Cu(001) on top of Ca-terminated CaSnO₃(010)
functional: ML-r2SCAN+rVV10 with HSE06 band edges
electron barrier: 0.64 eV